Approximate values: calculated results with some random noise added.

Density functional theory with approximate r²SCAN puts the change in the band offsets of In0.5Al0.5P relative to In0.5Ga0.5P for interfacial P-site Bi in the In0.5Al0.5P/In0.5Ga0.5P(001) heterostructure (1.55 × 10¹⁴ atoms per square centimeter) at 0.00 eV.
The approximate r²SCAN prediction for the change in the band offsets of In0.25Ga0.75N relative to GaN of Mn incorporated on Ga or In sites at the In0.25Ga0.75N/GaN(0001) heterojunction interface (2.85 × 10¹⁴ atoms per square centimeter) (remark: a nearly equal site gives another shift) is 0.08 eV.
[approximate r²SCAN] The shift of ΔEv and ΔEc (Ge − Si0.25Ge0.75) for C_Ge or C_Si at the Ge/Si0.25Ge0.75(001) heterointerface (0.79 × 10¹⁴ atoms per square centimeter) (remark: the alloy is an ordered stand-in) is -0.01 eV.
The table lists the approximate r²SCAN change in the band discontinuities (Si0.75Ge0.25 minus silicon) for C_Ge or C_Si at the Si0.75Ge0.25/Si(001) interface (1.69 × 10¹⁴ atoms per square centimeter) (remark: the alloy is an ordered stand-in) as about -0.03 eV.
Question: For interfacial As-site O in the AlAs/GaAs(001) heterostructure (1.56 × 10¹⁴ atoms per square centimeter) (remark: a nearly equal site gives another shift), what is the change in the band offsets of AlAs relative to GaAs in approximate r²SCAN? Answer: 0.03 eV.
Q: What is the approximate r²SCAN change in the band offsets of In0.25Ga0.75N relative to GaN for interfacial N-site As in the In0.25Ga0.75N/GaN(0001) heterostructure (0.71 × 10¹⁴ atoms per square centimeter)? A: -0.05 eV.
In approximate r²SCAN, the change in the band offsets of In0.5Ga0.5As relative to InP associated with Bi incorporated on As or P sites at the In0.5Ga0.5As/InP(001) heterojunction interface (1.43 × 10¹⁴ atoms per square centimeter) is 0.00 eV.
In approximate r²SCAN, the change in the band offsets of AlN relative to GaN associated with Sc incorporated on Al or Ga sites at the AlN/GaN(0001) heterojunction interface (2.85 × 10¹⁴ atoms per square centimeter) is 0.0 eV.
The short answer is that the approximate HSE06 change in the band offsets of InAs relative to GaSb for interfacial Sb-site P in the InAs/GaSb(001) heterostructure (1.33 × 10¹⁴ atoms per square centimeter) is about 0.02 eV.
For reference, the approximate HSE06 change in the band discontinuities (GaP minus silicon) for GaP on Si(001) with Sn incorporated on Si sites at the interface (1.69 × 10¹⁴ atoms per square centimeter) is 0.03 eV.
In the approximate HSE06 description of B substituting for Al, Ga or In at the In0.5Al0.5P/In0.5Ga0.5P(001) interface (1.55 × 10¹⁴ atoms per square centimeter), the change in the band offsets of In0.5Al0.5P relative to In0.5Ga0.5P is about 0.0 eV.
The approximate r²SCAN functional places the change in the band discontinuities (Si0.5Ge0.5 minus germanium) for an interstitial oxygen impurity at the film-substrate interface of Si0.5Ge0.5 on Ge(001) (0.78 × 10¹⁴ atoms per square centimeter) (remark: the alloy is an ordered stand-in) at 0.0 eV.
Density functional theory with approximate r²SCAN puts the change in the band offsets of InAs relative to GaSb for interfacial Ga-site Al in the InAs/GaSb(001) heterostructure (0.66 × 10¹⁴ atoms per square centimeter) at -0.01 eV.
With exchange and correlation described by approximate r²SCAN, the shift of ΔEv and ΔEc (Ge − Si0.25Ge0.75) for interstitial O at the Ge/Si0.25Ge0.75(001) interface (0.79 × 10¹⁴ atoms per square centimeter) (remark: the alloy is an ordered stand-in) is 0.0 eV.
For a system consisting of C in place of Ge or Si at the interface of Ge on Si(001) (1.69×10¹⁴ per cm²), the approximate HSE06 band offset shift (Ge − Si) is about -0.01 eV.
With the approximate HSE06 functional, the change in the band offsets of In0.5Al0.5As relative to In0.5Ga0.5As for interfacial As-site N in the In0.5Al0.5As/In0.5Ga0.5As(001) heterostructure (1.44 × 10¹⁴ atoms per square centimeter) works out to 0.0 eV.
Method: approximate r²SCAN; property: shift of ΔEv and ΔEc (Ge − Si0.25Ge0.75); structure: Pb in place of Ge or Si at the interface of Ge on Si0.25Ge0.75(001) (0.79×10¹⁴ per cm²) (remark: the alloy is an ordered stand-in); value: 0.00 eV.
The approximate r²SCAN prediction for the change in the band discontinuities (GaAs minus germanium) of GaAs on Ge(001) with Pb incorporated on Ge sites at the interface (0.78 × 10¹⁴ atoms per square centimeter) is about 0.03 eV.
